Predictions of a model fitted to DFT for possibly hypothetical materials:

When tetragonal CuGa8 [I4/mmm] is calculated with ML-r²SCAN, the plasmonic quality −ε1/ε2 at 633 nm is 2.7.
When Ge9In2Sb [P31m] is calculated with ML-r²SCAN, the plasmonic quality −ε1/ε2 at 633 nm is 0.0.
When tetragonal LaCu4Ge2 [P4/nmm] is calculated with ML-r²SCAN, the plasmonic quality −ε1/ε2 at 633 nm is 0.1.
When tetragonal Ca2Au4AgGa3 [P-4m2] is calculated with ML-r²SCAN, the plasmonic quality −ε1/ε2 at 633 nm is 1.2.
When rhombohedral Mg2Th2Ir3 [R-3m] is calculated with ML-r²SCAN, the plasmonic quality −ε1/ε2 at 633 nm is 0.1.
We ran ML-r²SCAN on orthorhombic Nb2Te4OsAu3 [Cmmm] and found that its plasmonic quality −ε1/ε2 at 633 nm is 0.0.
When hexagonal Hf3NbAl4 [P63/mmc] is calculated with ML-r²SCAN, the plasmonic quality −ε1/ε2 at 633 nm is 0.0.
When Ru2Zn5Ga [I422] is calculated with ML-r²SCAN, the plasmonic quality −ε1/ε2 at 633 nm is 0.0.
When cubic YAl4Sn [F-43m] is calculated with ML-r²SCAN, the plasmonic quality −ε1/ε2 at 633 nm is 0.7.
When orthorhombic CaLaAgGa [Amm2] is calculated with ML-r²SCAN, the plasmonic quality −ε1/ε2 at 633 nm is 0.3.
We ran ML-r²SCAN on tetragonal HfPd4Zn8 [I4/mmm] and found that its plasmonic quality −ε1/ε2 at 633 nm is 0.8.
When Y16ThTa5Nb3Rh15 [P2/m] is calculated with ML-r²SCAN, the plasmonic quality −ε1/ε2 at 633 nm is 0.1.
We ran ML-r²SCAN on Zr4Ni10B3C3 [P4/mbm] and found that its plasmonic quality −ε1/ε2 at 633 nm is 0.0.
We ran ML-r²SCAN on trigonal Al8Sn5N8 [P3m1] and found that its plasmonic quality −ε1/ε2 at 633 nm is 0.3.
We ran ML-r²SCAN on tetragonal CaLa6Ga [P4/mmm] and found that its plasmonic quality −ε1/ε2 at 633 nm is 0.6.
When Mn6GeTe4Se9 [P63/mmc] is calculated with ML-r²SCAN, the plasmonic quality −ε1/ε2 at 633 nm is 0.0.